# Estimates from a network trained on simulations for known or invented materials (not first-principles results)

1. SrIr2Sn2 (I4/mmm): ML-DFT-HSE06 estimated electronic band gap 0.00 eV